Estimates for ideal, clean interfaces

Bi(0001) on In2O3(01−12) (corundum structure) by ML-predicted r2SCAN+rVV10 (remark: this method failed a lab check: a work of adhesion's change between two substrates) => work of separation 0.59 J/m²
MoP2(010)/TbTe(100) junction by ML-predicted r2SCAN+rVV10 => work of separation 1.37 J/m²
Pm-3m MgAg(111) on I4/mmm Ca4As2O(101) by ML-predicted r2SCAN+rVV10 (remark: this method failed a lab check: work of separation) => work of separation 1.33 J/m²
Y2BiO2(103)/CaO2(001) junction by ML-predicted r2SCAN+rVV10 (remark: this method failed a lab check: work of separation) => work of separation 1.58 J/m²
Fe(110)/CoB(110) junction by ML-predicted r2SCAN+rVV10 => work of separation 4.58 J/m²
Pmmn Cu3Ge(001) on P63/mmc Pm(0001) by ML-predicted r2SCAN+rVV10 => work of separation 2.78 J/m²
MoN(11-20)/BaCu2O2(100) junction by ML-predicted r2SCAN+rVV10 (remark: this method failed a lab check: work of separation) => work of separation 1.64 J/m²
HfC(100)/MgAg(100) junction by ML-predicted r2SCAN+rVV10 => work of separation 2.63 J/m²
Au(111) on MgTiO3(10−14) (ilmenite structure) by ML-predicted r2SCAN+rVV10 (remark: this method failed a lab check: a work of adhesion's change between two substrates) => work of separation 0.68 J/m²
V3Sn(100)/Mg(10-11) junction by ML-predicted r2SCAN+rVV10 => work of separation 2.06 J/m²
I4/mcm Ta5Si3(110) on C2/m HgCdO2(11-1) by ML-predicted r2SCAN+rVV10 (remark: this method failed a lab check: work of separation) => work of separation 3.75 J/m²
FeAl3Si2(100)/δ-NbN(100) junction by ML-predicted r2SCAN+rVV10 => work of separation 1.77 J/m²
Cr3C(011)/Au(111) junction by ML-predicted r2SCAN+rVV10 => work of separation 3.49 J/m²
CaCd2Sb2(01-11)/Sr3P4(010) junction by ML-predicted r2SCAN+rVV10 => work of separation 0.51 J/m²
MnIr(112)/SrO(100) junction by ML-predicted r2SCAN+rVV10 (remark: this method failed a lab check: work of separation) => work of separation 1.31 J/m²
Ti3O(0001)/ZrSi2(010) junction by ML-predicted r2SCAN+rVV10 => work of separation 5.29 J/m²
SiGe(110)/Ba3V2O8(01-12) junction by ML-predicted r2SCAN+rVV10 => work of separation 0.94 J/m²
Mo5Ge3(100)/trigonal SiO2(01-11) junction by ML-predicted r2SCAN+rVV10 (remark: this method failed a lab check: work of separation) => work of separation 1.68 J/m²
Pb(001) on La2SiO5(100) (X1 oxyorthosilicate structure) by ML-predicted r2SCAN+rVV10 (remark: this method failed a lab check: a work of adhesion's change between two substrates) => work of separation 0.57 J/m²
Al(110)/SnO2(100) junction by ML-predicted r2SCAN+rVV10 (remark: this method failed a lab check: work of separation) => work of separation 2.51 J/m²
FePt(001)/NbGa3(001) junction by ML-predicted r2SCAN+rVV10 => work of separation 5.11 J/m²
Sr3SnO(100)/Cs2S(100) junction by ML-predicted r2SCAN+rVV10 (remark: this method failed a lab check: work of separation) => work of separation 0.48 J/m²
Cmcm TaB(010) on I4/m Nb4N5(100) by ML-predicted r2SCAN+rVV10 => work of separation 3.5 J/m²
Cs2O(0001)/Sb2Te3(0001) junction by ML-predicted r2SCAN+rVV10 => work of separation 0.46 J/m²